Output of a DFT surrogate for materials that may not exist (not simulated directly).

ML-r2SCAN meta-GGA gives glassy SrTaWB (atomic ratio Sr:Ta:W:B = 73:7:6:14) (remark: a learned potential made the glass; the modulus is about 15% above a fully relaxed glass's) an elastic modulus of 19 GPa. ML-r²SCAN+rVV10 predicts that RbGa3H8 in C2/m has an effective hole mass of 1.8 m_0. ML-r²SCAN+rVV10 with HSE06 band edges predicts that cubic C (100) with an orthorhombic InPO4 (011) overlayer has a valence-band edge of InPO4 above that of C of -1.6 eV. ML-r²SCAN, quasi-harmonic to first order predicts that Sr2Mg2Al2CuPt in Cm has a mean linear thermal expansion coefficient at room temperature from r2SCAN of 15 ppm/°C. ML-r²SCAN+rVV10 predicts that SnZnCl4 in I4_1/amd has an electron effective mass m* of 1.0 m_0. ML-HSE06 hybrid DFT predicts that P on the O site in Sr2In2O5 in Ima2 (remark: further charges may be stable) has a (0/−1) level relative to the valence band maximum of 1.4 eV. ML-r2SCAN meta-GGA gives La3Sc3AlAg5 in P4/mbm a modulus of elasticity in shear of 21 GPa. ML-HSE06 hybrid DFT gives CeNi(BO3)2 in R-3 a predicted bandgap of 2.9 eV. ML-r²SCAN+rVV10 with HSE06 band edges predicts that Cr (110) deposited on Mg2SiO4 (100) has an n-SBH of 2.7 eV. ML-HSE06 with spin–orbit coupling gives In0.5625Al0.1875Ga0.25As/ZnS0.3125Te0.6875 on InP(110) (remark: this method failed a lab check) a conduction-band edge of ZnS0.3125Te0.6875 above that of In0.5625Al0.1875Ga0.25As of 0.7 eV. ML-r2SCAN meta-GGA gives Mg2In2Ge2Bi2PtAu in Pm a predicted bandgap of 0.0 eV. ML-r²SCAN+rVV10 gives amorphous Sb53Te16S31 (remark: a learned potential made the glass) an elastic modulus of 23 GPa. ML-HSE06 hybrid DFT gives Sc5S4 in I4/m a predicted bandgap of 0.0 eV. ML-r2SCAN meta-GGA gives RbPH2 in C2/c a predicted bandgap of 2.4 eV. ML-r²SCAN+U gives the (10-10) surface plane of CuO in P6_3mc a VBM depth below vacuum of 5.5 eV. ML-r²SCAN+rVV10 predicts that Ge14H12CdN8Ga2 in P-1 (remark: without LO-TO splitting) has a highest-frequency Γ mode without LO–TO splitting of 2893 cm^-1.